rhombohedral RbPaGe₃ in R-3, no. 148 | ML-HSEsol | predicted energy band gap 0.49 eV
Mg(10-10)/single-layer PbI₂ contact | ML-r2SCAN+rVV10 | ideal work of separation (unrelaxed) 0.21 J/m2
SnSbTe2 in C2/c | ML-DFT (r2SCAN) | formation energy from the elements -0.10 eV/atom
CuTe2 in P-3m1, (01-11) surface | ML-r2SCAN+rVV10 | surface energy 0.39 J/m2
Li3Ho3Mg4Te2Se8 in R-3m | ML-DFT (r2SCAN) | formation energy from the elements -1.69 eV/atom
Sb(0001)/single-layer ZrSe₃ contact | ML-r2SCAN+rVV10 | ideal work of separation (unrelaxed) 0.36 J/m2
monoclinic In₂Se₃ in Cm, no. 8, (010) slab | ML-RPBE | OH adsorption energy (RPBE) 0.59 eV
trigonal MgScCl₄ in P3m1, no. 156 | ML-r2SCAN+rVV10 | predicted energy band gap 0.24 eV